Machine-learning estimates, not calculations

When W on the Hf sublattice and B on the Hf sublattice side by side in monoclinic HfO2 is calculated with estimated HSE06, the reaction energy gain for B_Hf(-1) + W_Hf(+2) → B_Hf–W_Hf(+1) is 1.11 eV. We ran estimated HSE06 on Ru occupying one Si site in the first coordination shell of the Cu_i defect in 4H-SiC and found that its fixed-charge binding energy (q = -1) is 1.35 eV. When a single C atom replacing N adjacent to substitutional Hf on the B site in hexagonal BN is calculated with ML-predicted HSE06, the complex binding energy for total charge 0 is 1.75 eV. When Mg on Si's site next to O on Si's site in silicon is calculated with surrogate HSE06, the binding energy, neutral complex from neutral partners is 3.41 eV. We ran ML-predicted HSE06 on the Ag_In-Sn_Ga pair in InGaZnO4 (space group P2/m) (an ordered alloy) and found that its binding energy (positive if they attract) (Ag_In(-1) + Sn_Ga(+1) → Ag_In–Sn_Ga(0)) is 0.42 eV. We ran ML-estimated HSE06 on substitutional N on the O site adjacent to an interstitial Be atom in alpha-Al2O3 (space group R-3c) and found that its energy gain upon N_O(-1) + Be_i(0) → N_O–Be_i(-1) is 0.25 eV. When a Mn atom at an interstitial site paired with an extra, interstitial Ni atom in bixbyite In2O3 is calculated with estimated HSE06, the binding energy (attraction positive) for Mn_i(+1) + Ni_i(+1) → Mn_i–Ni_i(+2) is 0 eV. When a Be interstitial beside a Ti atom occupying a Zn site in wurtzite ZnO (space group P63mc) is calculated with ML-predicted HSE06, the binding energy, neutral complex from neutral partners is -0.52 eV. We ran ML-predicted HSE06 on the first-neighbour pair formed by interstitial H and Be on the Zr sublattice in Hf0.5Zr0.5O2 in hafnia's polar orthorhombic form, with Hf and Zr in alternate (001) planes and found that its energy released by the reaction Be_Zr(+1) + H_i(+1) → Be_Zr–H_i(+2) is 0.77 eV. We ran surrogate HSE06 on the first-neighbour pair formed by B on the C sublattice and a single H interstitial in diamond and found that its binding energy at E_F = the conduction band's bottom is -1.33 eV. We ran ML-estimated HSE06 on the As_Ga-Ta_Ga complex in wurtzite GaN (space group P63mc) and found that its neutral-state association energy is 0.86 eV. We ran ML-estimated HSE06 on a S substitutional on As neighboring an interstitial vanadium atom in cubic GaAs and found that its binding energy (positive if they attract) (Fermi level at mid-gap) is -0.21 eV. We ran estimated HSE06 on Li replacing a Ga atom next to a Fe atom at an interstitial site in CuAu-type InGaAs2 (an ordered alloy) and found that its binding energy (positive if they attract) (between neutral defects) is 1.52 eV. We ran ML-estimated HSE06 on a La atom occupying a Ga site next to Mo in place of one Ga atom in monoclinic Ga2O3 and found that its energy lowering upon pairing, La_Ga(0) + Mo_Ga(+1) → La_Ga–Mo_Ga(+1) is 0.11 eV. We ran surrogate HSE06 on the Zr_Ca-O_i complex in cubic CaF2 and found that its association energy for Zr_Ca(0) + O_i(-2) → Zr_Ca–O_i(-2) is 0.48 eV. When the nearest-neighbour configuration of one Ga atom in place of a host Si atom and Sr substituting for Si in hafnon (HfSiO4) is calculated with estimated HSE06, the fixed-charge binding energy (q = +2) is 0.61 eV. When a complex of O on the Si site and substitutional Y on the Si sublattice in α-quartz SiO2 is calculated with surrogate HSE06, the pair binding energy at total charge -2 is 1.02 eV. We ran estimated HSE06 on interstitial Cl beside a S_O substitution in quartz-type GeO2 and found that its binding energy (positive if they attract) (between neutral defects) is 0.56 eV. We ran ML-HSE06 on S on O's site next to Ta on Zr's site in monoclinic ZrO2 (space group P21/c) and found that its binding energy with the Fermi level at the host's own trapped hole's level is -1 eV. We ran ML-HSE06 on the 1NN complex of the N interstitial with Mn at a site normally held by Al in 2H-AlN and found that its energy released by the reaction Mn_Al(-1) + N_i(-1) → Mn_Al–N_i(-2) is 0.09 eV. We ran surrogate HSE06 on Ga substituting for Ti paired with an extra, interstitial Ni atom in rutile TiO2 (space group P42/mnm) and found that its binding energy of the pair in charge state -1 is 0.28 eV. When Ga in place of one P atom next to a Sn_In substitution in zinc-blende InP is calculated with estimated HSE06, the energy gain upon Ga_P(0) + Sn_In(+1) → Ga_P–Sn_In(+1) is 0.43 eV.